{"formula": "MgCo7BIr2", "sg": "P63/mmc", "xc": "ML-r2SCAN", "interband contribution to ε2 at 0.75 eV": 67}
{"formula": "WPtNb7Ta2", "sg": "Pm", "xc": "ML-r2SCAN", "interband contribution to ε2 at 0.75 eV": 86}
{"formula": "AlV", "sg": "Imma", "xc": "ML-r2SCAN", "interband contribution to ε2 at 0.75 eV": 27.0}
{"formula": "Ni2LaP2", "sg": "I4/mmm", "xc": "ML-r2SCAN+rVV10", "interband contribution to ε2 at 0.75 eV": 35.3}
{"formula": "Si5Sn3W4", "sg": "P-6m2", "xc": "ML-r2SCAN", "interband contribution to ε2 at 0.75 eV": 29.3}
{"formula": "Nb2MgGe3", "sg": "Amm2", "xc": "ML-r2SCAN", "interband contribution to ε2 at 0.75 eV": 30.0}
{"formula": "Co3In3Y8P8S2", "sg": "R-3m", "xc": "ML-r2SCAN+rVV10", "interband contribution to ε2 at 0.75 eV": 14.0}
{"formula": "Zn3Ni2Sr", "sg": "Cmcm", "xc": "ML-r2SCAN", "interband contribution to ε2 at 0.75 eV": 55}
{"formula": "PtIr8Ni3Ti12", "sg": "I-42m", "xc": "ML-r2SCAN", "interband contribution to ε2 at 0.75 eV": 47.4}
{"formula": "YNi3Ga2", "sg": "P6/mmm", "xc": "ML-r2SCAN", "interband contribution to ε2 at 0.75 eV": 43.3}
{"formula": "Ta4GaSe8", "sg": "F-43m", "xc": "ML-r2SCAN", "interband contribution to ε2 at 0.75 eV": 3.65}
{"formula": "LaRhInGa2", "sg": "I-4m2", "xc": "ML-r2SCAN", "interband contribution to ε2 at 0.75 eV": 40.6}
{"formula": "Zr12Pt3In", "sg": "R-3m", "xc": "ML-r2SCAN", "interband contribution to ε2 at 0.75 eV": 64}
{"formula": "Zn4Fe2Ca3", "sg": "C2/m", "xc": "ML-r2SCAN", "interband contribution to ε2 at 0.75 eV": 47.9}
{"formula": "BiNb8", "sg": "I4/mmm", "xc": "ML-r2SCAN", "interband contribution to ε2 at 0.75 eV": 73}
{"formula": "Sr3YTi2O9", "sg": "P-3m1", "xc": "ML-r2SCAN", "interband contribution to ε2 at 0.75 eV": 0.77}